formula & space group & case & method & remark & result \\
\hline
ZnBe2Ca2SrSi3 & Cmcm, #63 & - & ML-r2SCAN & - & K_0 61 GPa \\
Al0.25Ga0.75As/Al0.625Ga0.375As on In0.1875Ga0.8125As(001) & - & - & ML-HSE06+SOC & this method failed a lab check & valence band offset ΔE_v (positive if lower in Al0.625Ga0.375As) 0.2 eV \\
Fm-3m Au (110)/Pnma PbBi2S4 (100) interface & - & - & ML-r2SCAN+rVV10 with HSE06 band edges & this method failed a lab check & φ_Bn 0.0 eV \\
Sn5Sb4Se & I4/mmm, #139 & - & ML-r2SCAN+rVV10 & - & predicted band gap 0.0 eV \\
Fm-3m Au(111) on P21/m HfS3(001) & - & - & ML-r2SCAN+rVV10 & this method failed a lab check & W_sep 0.6 J/m² \\
SrMo4O16P2 & I-42m, #121 & hydrogen at an interstitial site (H_i) & ML-r2SCAN with HSE06 band edges & further charges may be stable & acceptor ionization energy (0/−) 2.8 eV \\
ScB12 on F-terminated diamond(111) & - & - & ML-r2SCAN with HSE06 band edges & this method failed a lab check & φ_Bn 0.7 eV \\
a-Se0.39Ge0.31Te0.18Si0.12 & - & - & ML-r2SCAN+D3 & a learned potential made the glass & formation energy -0.1 eV atom⁻¹ \\
Ca2P2S7 & C2/c, #15 & (0 1 0) surface & ML-r2SCAN+U & - & γ_surf 0.3 J/m² \\
MgAs2S6 & R3, #146 & 300 K & ML-r2SCAN+rVV10 & - & κ_lat without phonon-isotope scattering 3.1 W/(m·K) \\
CuZn3Ti16Ca4 & C2, #5 & - & ML-revTPSS & - & enthalpy of formation 0.1 eV atom⁻¹ \\
V2TiSc2PuCa5O18 & Pc, #7 & - & ML-HSE06, on the structure from r2SCAN+U & - & high-frequency relative permittivity 4.7 \\
SO3 & Pnna & - & ML-r2SCAN & - & enthalpy of formation -1.1 eV atom⁻¹ \\
Sr2As2Te5 & P21, #4 & - & ML-r2SCAN+rVV10 & - & conduction-band effective mass 0.3 m_e \\
Zn2Y2GeO7 & P-421m, #113 & (1 0 0) surface & ML-r2SCAN & - & ionization potential 6.2 eV \\
In7Ir4Y3 & C2/m, #12 & - & ML-r2SCAN & - & K_0 108 GPa \\
a-Ta0.97Nb0.03Ox & - & - & ML-r2SCAN+rVV10 & a learned potential made the glass & density (d) 7.4 g/cc \\
a-P0.62Ti0.38O2.31 & - & - & ML-r2SCAN with HSE06's shift & a learned potential made the glass; this method failed a lab check & predicted Tauc-plot optical bandgap 4.2 eV \\
AlCuFe & P4/nmm, #129 & (1 1 2) surface & ML-r2SCAN & - & work function Φ 4.5 eV \\
Ti2FePtSb2 & I-42d & Sn on Sb's site & ML-r2SCAN with HSE06 band edges & further charges may be stable & acceptor ionization energy (0/−) 0.1 eV \\
PdGa2Bi & P4/mmm, #123 & (2 1 2) surface & ML-r2SCAN & - & work function Φ 4.2 eV \\
Be3Hf11B3C4Se2 & C2, #5 & - & ML-PBEsol & - & electrical resistivity at 300 K 35 μΩ cm \\
Ba3In2O5BrF & I4mm & - & ML-r2SCAN & - & elastic shear modulus 36 GPa \\
Ta2Sc2Zr2RbKN8 & Amm2, #38 & - & ML-r2SCAN & - & K_0 159 GPa \\